ML-r2SCAN predicts that monoclinic BaPdSi2 in P2_1/m has an elastic stiffness C66 of 38.7 GPa.
ML-r²SCAN+rVV10 predicts that triclinic C24H26Br2Ru2 in P-1 has an elastic stiffness C66 of 7.7 GPa.
ML-r2SCAN gives tetragonal ZrPt7Al2 in I4/mmm an elastic stiffness C66 of 120.2 GPa.
ML-r2SCAN gives PuRuB4 in Cmmm an elastic stiffness C66 of 201.2 GPa.
ML-r2SCAN gives monoclinic GaMn5Al7 in Cm an elastic stiffness C66 of 69.2 GPa.
ML-r2SCAN predicts that tetragonal TiNi5As in P4/mmm has an elastic stiffness C66 of 88.9 GPa.
ML-r²SCAN+rVV10 predicts that triclinic C14H24CuP2O10F4 in P-1 has an elastic stiffness C66 of 7.6 GPa.
ML-r2SCAN predicts that orthorhombic GaCu3Zn4 in Immm has an elastic stiffness C66 of 73.4 GPa.
ML-r2SCAN gives orthorhombic Tc4O3F9 in Fmm2 an elastic stiffness C66 of 27.7 GPa.
ML-r2SCAN gives tetragonal ordered Ba0.5Sr0.5MgSi in P4mm an elastic stiffness C66 of 35.7 GPa.
ML-r2SCAN predicts that tetragonal Ca3YGa12 in P4/mmm has an elastic stiffness C66 of 39.2 GPa.
ML-r2SCAN predicts that Pt3CuB in C2/m has an elastic stiffness C66 of 75.3 GPa.
ML-r2SCAN predicts that orthorhombic PdIr3O8 in Immm has an elastic stiffness C66 of 68.9 GPa.
ML-r2SCAN gives tetragonal ZnGaAl5 in P4/mmm an elastic stiffness C66 of 23.7 GPa.
ML-r2SCAN predicts that LiBe2AlS4 in P21/c has an elastic stiffness C66 of 36.1 GPa.
ML-r²SCAN+U predicts that tetragonal CrTiPbO6 in P4_2nm has an elastic stiffness C66 of 192.2 GPa.
ML-r2SCAN predicts that NiInGe in P4/nmm has an elastic stiffness C66 of 42.9 GPa.
ML-r2SCAN predicts that tetragonal Cu2HgGeS4 in I-42m has an elastic stiffness C66 of 41.9 GPa.
ML-r2SCAN predicts that monoclinic Sc6As2O3Se in C2/m has an elastic stiffness C66 of 65.7 GPa.
ML-r2SCAN gives tetragonal Cu9SnAl2 in P4/mmm an elastic stiffness C66 of 86.2 GPa.
ML-r2SCAN gives monoclinic Y4CoPd in C2/c an elastic stiffness C66 of 20.1 GPa.
ML-r2SCAN predicts that tetragonal YRh3P in I4mm has an elastic stiffness C66 of 85.8 GPa.
ML-r2SCAN gives tetragonal Ti5Ir4Ge4 in I4/m an elastic stiffness C66 of 90.8 GPa.
ML-r2SCAN gives Y2Ni3ZnGe4 in P-4m2 an elastic stiffness C66 of 46.3 GPa.